Predictions of a model fitted to DFT (not simulated directly).

We ran ML-HSE06 on a Dy-for-K substitution (DyK) in K3Ti(O2)2F3 (No. 63) (remark: further charges may be stable; 4f levels left out) and found that its charge-state transition level (0/−1) referenced to the VBM is 4.05 eV.
We ran ML-r2SCAN with HSE06 band edges on a N-for-Se substitution (NSe) in CuZnGaSe3 (No. 8) (remark: further charges may be stable) and found that its charge-state transition level (0/−1) referenced to the VBM is 0.04 eV.
When Y on O's site in ScNbO4 (P2/c) is calculated with ML-r2SCAN with HSE06 band edges (remark: further charges may be stable), the charge-state transition level (0/−1) referenced to the VBM is 4.03 eV.
We ran ML-r2SCAN+rVV10 with HSE06 band edges on a Mg-for-Al substitution (MgAl) in Al2SbAs (No. 122) (remark: further charges may be stable) and found that its charge-state transition level (0/−1) referenced to the VBM is 0.07 eV.
We ran ML-r2SCAN with HSE06 band edges on In on Si's site in SiC (R3m) (remark: further charges may be stable) and found that its charge-state transition level (0/−1) referenced to the VBM is 0.59 eV.
When an As vacancy (VAs) in Cs9AsTe3 (No. 10) is calculated with ML-r2SCAN+rVV10 with HSE06 band edges (remark: further charges may be stable), the charge-state transition level (0/−1) referenced to the VBM is 1.80 eV.
When In on the Sc site (InSc) in Sc3InS6 (No. 15) is calculated with ML-r2SCAN+rVV10 with HSE06 band edges (remark: further charges may be stable), the charge-state transition level (0/−1) referenced to the VBM is 2.30 eV.
When a N-for-O substitution (NO) in C10H8Cl4O6Pb (No. 15) is calculated with ML-r2SCAN+rVV10 with HSE06 band edges (remark: further charges may be stable), the charge-state transition level (0/−1) referenced to the VBM is 1.98 eV.
When N on O's site in Y2O3 (C2/m) is calculated with ML-DD-RSH-CAM (remark: further charges may be stable), the charge-state transition level (0/−1) referenced to the VBM is 3.02 eV.
When an Ag vacancy (VAg) in AgCd2GaSe4 (No. 121) is calculated with ML-r2SCAN+rVV10 with HSE06 band edges (remark: further charges may be stable), the charge-state transition level (0/−1) referenced to the VBM is 0.06 eV.
When a F vacancy (VF) in RbBi3F10 (No. 225) is calculated with ML-HSE06 (remark: further charges may be stable), the charge-state transition level (0/−1) referenced to the VBM is 4.97 eV.
We ran ML-HSE06 on Al on the Sb site (AlSb) in aluminium antimonide (No. 113) (remark: further charges may be stable) and found that its charge-state transition level (0/−1) referenced to the VBM is 0.47 eV.
When a N-for-O substitution (NO) in BaMo4O8(PO4)2 (No. 121) is calculated with ML-r2SCAN with HSE06 band edges (remark: further charges may be stable), the charge-state transition level (0/−1) referenced to the VBM is 1.92 eV.
We ran ML-HSE06 on an Ac-for-In substitution (AcIn) in In2AsP (No. 122) (remark: further charges may be stable) and found that its charge-state transition level (0/−1) referenced to the VBM is 1.48 eV.
When a Ge-for-P substitution (GeP) in RuP3 (No. 2) is calculated with ML-r2SCAN with HSE06 band edges (remark: further charges may be stable), the charge-state transition level (0/−1) referenced to the VBM is 0.21 eV.
We ran ML-HSE06 on As vacancy in ZnGa7As5SeS3 (R-3) (remark: further charges may be stable) and found that its charge-state transition level (0/−1) referenced to the VBM is 0.95 eV.
We ran ML-r2SCAN with HSE06 band edges on a Mn-for-B substitution (MnB) in FrTaB2O6 (No. 31) (remark: further charges may be stable) and found that its charge-state transition level (0/−1) referenced to the VBM is 2.87 eV.
When F on S's site in K2ZnGa(SH)S3 (P-1) is calculated with ML-r2SCAN with HSE06 band edges (remark: further charges may be stable), the charge-state transition level (0/−1) referenced to the VBM is 2.38 eV.
When a Cd vacancy (VCd) in cadmium indium selenide (No. 121) is calculated with ML-HSE06 (remark: further charges may be stable), the charge-state transition level (0/−1) referenced to the VBM is 0.69 eV.
We ran ML-r2SCAN with HSE06 band edges on a Cu vacancy (VCu) in Cu2MgSiSe4 (No. 31) (remark: further charges may be stable) and found that its charge-state transition level (0/−1) referenced to the VBM is 0.08 eV.
We ran ML-r2SCAN with HSE06 band edges on a Fe-for-Lu substitution (FeLu) in Lu2WO6 (No. 19) (remark: further charges may be stable) and found that its charge-state transition level (0/−1) referenced to the VBM is 3.30 eV.
When Zr on S's site in Ca2SnS4 (P21/m) is calculated with ML-HSE06 (remark: further charges may be stable), the charge-state transition level (0/−1) referenced to the VBM is 2.22 eV.
We ran ML-DD-RSH-CAM on Ta on the Lu site (TaLu) in lutetium orthotantalate (No. 13) (remark: further charges may be stable) and found that its charge-state transition level (0/−1) referenced to the VBM is 5.91 eV.
We ran ML-DD-RSH-CAM on a F vacancy (VF) in Sb3O2F5 (No. 13) (remark: further charges may be stable) and found that its charge-state transition level (0/−1) referenced to the VBM is 4.50 eV.
When a Ba-for-Se substitution (BaSe) in AlZnGa3As4Se (No. 160) is calculated with ML-r2SCAN with HSE06 band edges (remark: further charges may be stable), the charge-state transition level (0/−1) referenced to the VBM is 0.80 eV.
When a Fe-for-Bi substitution (FeBi) in bismuth trisulfide (No. 62) is calculated with ML-HSE06 (remark: further charges may be stable), the charge-state transition level (0/−1) referenced to the VBM is 0.88 eV.
We ran ML-r2SCAN+rVV10 with HSE06 band edges on Ag vacancy in Ag2MgSnTe4 (I-42m) (remark: further charges may be stable) and found that its charge-state transition level (0/−1) referenced to the VBM is 0.05 eV.
We ran ML-HSE06 on N on O's site in Ba2HfSiO6 (Fm-3m) (remark: further charges may be stable) and found that its charge-state transition level (0/−1) referenced to the VBM is 1.97 eV.
We ran ML-r2SCAN with HSE06 band edges on an In-for-Si substitution (InSi) in Ag2ZnSiS4 (No. 31) (remark: further charges may be stable) and found that its charge-state transition level (0/−1) referenced to the VBM is 0.28 eV.
We ran ML-r2SCAN with HSE06 band edges on Li on Mg's site in MgIr2Se4 (Fd-3m) (remark: further charges may be stable) and found that its charge-state transition level (0/−1) referenced to the VBM is 0.14 eV.
When a native O interstitial (O_i) in CsYAgClO6 (No. 62) is calculated with ML-HSE06 (remark: further charges may be stable), the charge-state transition level (0/−1) referenced to the VBM is 1.82 eV.
When an Al-for-S substitution (AlS) in germanium(II) sulfide (No. 62) is calculated with ML-r2SCAN+rVV10 with HSE06 band edges (remark: further charges may be stable), the charge-state transition level (0/−1) referenced to the VBM is 0.77 eV.